W (space group Im-3m), dilute Ga solute | ML-DFT (r2SCAN) | ΔH_sol (elemental solute reference): 0.75 eV
aluminium (space group P6₃/mmc), dilute P solute | ML-DFT (r2SCAN) | ΔH_sol (elemental solute reference): 0.66 eV
A15 columbium, dilute Rh solute | ML-DFT (r2SCAN) | ΔH_sol (elemental solute reference): -1.56 eV
elemental magnesium (space group R-3m), dilute Mn solute | ML-r2SCAN+rVV10 | ΔH_sol (elemental solute reference): 0.50 eV
titanium (space group P6₃/mmc), dilute V solute | ML-DFT (r2SCAN) | ΔH_sol (elemental solute reference): 0.46 eV
fcc palladium, dilute Ir solute | ML-DFT (r2SCAN) | ΔH_sol (elemental solute reference): 0.46 eV
bct indium metal, dilute Cu solute | ML-DFT (r2SCAN) | ΔH_sol (elemental solute reference): 0.77 eV